A fitted model's guesses for real and hypothetical materials.

ML-PBEsol with spin–orbit coupling run on ordered Hf₁.₅Zr₀.₅Au (P4mm, tetragonal) finished: room-temperature resistivity = 29 μΩ·cm
ML-r²SCAN run on Y5Mg3VPd4 (R-3) finished: room-temperature resistivity = 106 μΩ·cm
ML-r²SCAN run on Ti₂Be₂C₃ (P4/mmm, tetragonal) finished: room-temperature resistivity = 16 μΩ·cm
ML-PBEsol run on Y₃RhIr₂Zn₃ (P-62m, hexagonal) finished: room-temperature resistivity = 37 μΩ·cm
ML-r²SCAN run on Ir4Zn3Ga (Pmmm) finished: room-temperature resistivity = 5 μΩ·cm
ML-PBEsol with spin–orbit coupling run on CaAl (Cmcm, orthorhombic) finished: room-temperature resistivity = 31 μΩ·cm
ML-r²SCAN run on Y3Ga2Ni3Pd3 (Im-3m) finished: room-temperature resistivity = 53 μΩ·cm
ML-r²SCAN run on ordered Hf₀.₅Zr₁.₅Rh (P4mm, tetragonal) finished: room-temperature resistivity = 22 μΩ·cm